Rough figures, taken from calculations and perturbed at random

| Compound | Symmetry | System | Method | Remark | Result |
|---|---|---|---|---|---|
| zinc-blende InP | - | +1 state of interstitially diffusing As | approximate r2SCAN | The lowest form's or the saddle's largest moves, in the smaller cell and then in HSE06, add up to over 0.8 Å, so HSE06's value is less sure | energy barrier for diffusion (excluding formation) (in all three dimensions) 0.38 eV |
| MgO | - | interstitial Co atoms carrying total charge 0, rock-salt, unpaired electrons: 1 | approximate HSE06 | - | diffusion barrier (in all three dimensions) 0.29 eV |
| WC-type TaN | - | He on interstitial sites | approximate r2SCAN | - | activation energy for migration (along [0 0 1]) 0.7 eV |
| orthorhombic YF3 | - | Br atom at an interstitial site in charge state +1 | approximate r2SCAN | - | long-range migration barrier (along [0 1 0]) 1.18 eV |
| rutile TiO2 | - | B interstitial in charge state +3 | approximate r2SCAN | - | long-range migration barrier (along [0 0 1]) 0.23 eV |
| zinc-blende BAs | - | Y_B–V_B complex, q = -3 | approximate HSE06 | In r2SCAN the search met a form with two or more host atoms on other elements' sites, 1.8 eV under the path's top | long-range migration barrier (in all three dimensions) 3.28 eV |
| SnO2 | P42/mnm | La on Sn moving with a neighbouring V_Sn carrying total charge -5, rutile | approximate HSE06 | The guest and the vacancy have formal charges of one sign, so they may repel, and be kept together only by the definition | migration barrier (along [0 0 1]) 3.75 eV |
| 3C-SiC | - | Si-site N with an adjacent Si vacancy, q = -1, unpaired electrons: 2 | approximate r2SCAN | - | migration barrier (in all three dimensions) 6.08 eV |
| Ni | - | He_int, fcc | approximate r2SCAN | - | migration barrier (in all three dimensions) 0.17 eV |
| zinc-blende AlAs | - | +2 state of interstitially diffusing Mn, unpaired electrons: 5 | approximate r2SCAN | - | long-range migration barrier (in all three dimensions) 0.74 eV |
| bcc Nb | - | interstitially diffusing C | approximate r2SCAN | - | activation energy for migration (in all three dimensions) 1.4 eV |
| α-quartz SiO2 | - | +4 state of Hf interstitial | approximate r2SCAN | r2SCAN's barrier changed by +0.37 eV from the smaller supercell to the larger, so it may not be converged in the cell's size | migration barrier (along [0 0 1]) 1.31 eV |
| YOF | R-3m | migration of interstitial Mg, rhombohedral, charge +2 | approximate r2SCAN | The lowest form's or the saddle's largest moves, in the smaller cell and then in HSE06, add up to over 0.8 Å, so HSE06's value is less sure | migration barrier (in all three dimensions) 3.03 eV |
| LiTaO3 | R3c | N_O + V_O complex in the +1 charge state, rhombohedral | approximate r2SCAN | - | migration barrier (within the (0 0 1) plane) 1.45 eV |
| θ-Al2O3 | - | interstitial Sb in charge state -1 | approximate r2SCAN | - | migration barrier (along [0 1 0]) 0.05 eV |
| hexagonal La2O3 | - | Ti_La with a neighbouring V_La with charge -2 | approximate HSE06 | - | migration energy (within the (0 0 1) plane) 1.79 eV |